Estimates for ideal, clean interfaces

TaIr₃(111) (Pm-3m) covered by Pd(111) (Fm-3m)
functional: ML-estimated r2SCAN+rVV10
work of separation: 5.02 J/m²

CsGeI₃(11-20) (R3m) covered by Co₂Si(001) (Pnma)
functional: ML-estimated r2SCAN+rVV10
remark: this method failed a lab check: work of separation
work of separation: 0.94 J/m²

SrS₂(100) (I4/mcm) covered by Gd₂BiO₂(001) (I4/mmm)
functional: ML-estimated r2SCAN+rVV10
remark: this method failed a lab check: work of separation
work of separation: 2.95 J/m²

CaBr₂(110) (Pnnm) covered by Pt(110) (Fm-3m)
functional: ML-estimated r2SCAN+rVV10
remark: this method failed a lab check: work of separation
work of separation: 0.86 J/m²

La₂Zr₂O₇(110) (Fd-3m) covered by Cu₃NbS₄(110) (P-43m)
functional: ML-estimated r2SCAN+rVV10
work of separation: 0.66 J/m²

HoHg(110) (Pm-3m) covered by Ta(110) (Im-3m)
functional: ML-estimated r2SCAN+rVV10
work of separation: 3.03 J/m²

YSi₂(11-20) (P6/mmm) covered by W(110) (Im-3m)
functional: ML-estimated r2SCAN+rVV10
work of separation: 3.46 J/m²

Pmmn Cu3Al(001) on Fm-3m Al(100)
functional: ML-estimated r2SCAN+rVV10
work of separation: 2.68 J/m²

PbTe(111) (Fm-3m) covered by SnO₂(110) (P4₂/mnm)
functional: ML-estimated r2SCAN+rVV10
work of separation: 0.58 J/m²

Sc₄C₃(100) (I-43d) covered by ScB₁₂(100) (Fm-3m)
functional: ML-estimated r2SCAN+rVV10
remark: this method failed a lab check: work of separation
work of separation: 3.63 J/m²

PrOCl(001) (P4/nmm) covered by Y₂C₃(100) (I-43d)
functional: ML-estimated r2SCAN+rVV10
remark: this method failed a lab check: work of separation
work of separation: 0.63 J/m²

NbSi₂(10-11) (P6₂22) covered by HfMo₂(100) (Fd-3m)
functional: ML-estimated r2SCAN+rVV10
work of separation: 5.18 J/m²

TiSi₂(111) (Fddd) covered by Ti(10-10) (P6₃/mmc)
functional: ML-estimated r2SCAN+rVV10
work of separation: 4.03 J/m²

TiAl-terminated Ti₃AlC(111) with an Y(0001) overlayer
functional: ML-estimated r2SCAN+rVV10
remark: this method has passed no lab check, and failed one on pairs that react
work of separation: 2.82 J/m²

PtSe₂(0001) (P-3m1) covered by Nb₅Se₄(110) (I4/m)
functional: ML-estimated r2SCAN+rVV10
work of separation: 0.64 J/m²

TiSb₂(112) (I4/mcm) covered by Al(111) (Fm-3m)
functional: ML-estimated r2SCAN+rVV10
work of separation: 1.58 J/m²

Li₂CN₂(101) (I4/mmm) covered by ZnV₂O₆(001) (C2/m)
functional: ML-estimated r2SCAN+rVV10
work of separation: 1.12 J/m²

In₂Se₃(10-10) (P6₁) covered by NbTe₂(20-1) (C2/m)
functional: ML-estimated r2SCAN+rVV10
remark: this method failed a lab check: work of separation
work of separation: 0.25 J/m²

AuSn₄(010) (Ccce) covered by Rh₂P(111) (Fm-3m)
functional: ML-estimated r2SCAN+rVV10
work of separation: 1.86 J/m²

Pbcn Mo2C(111) on P63/mmc Mg(10-10)
functional: ML-estimated r2SCAN+rVV10
work of separation: 2.66 J/m²

TiO₂(110) (P4₂/mnm) covered by Ti₂AlN(10-10) (P6₃/mmc)
functional: ML-estimated r2SCAN+rVV10
remark: this method failed a lab check: work of separation
work of separation: 1.83 J/m²

K₃As(10-11) (P6₃/mmc) covered by VN(100) (Fm-3m)
functional: ML-estimated r2SCAN+rVV10
remark: this method failed a lab check: work of separation
work of separation: 0.48 J/m²

AlN(10-10) (P6₃mc) covered by Cs₂P₃(001) (Fmmm)
functional: ML-estimated r2SCAN+rVV10
work of separation: 0.37 J/m²

Cmcm ScGe(001) on Im-3 CoSb3(110)
functional: ML-estimated r2SCAN+rVV10
remark: this method failed a lab check: work of separation
work of separation: 1.75 J/m²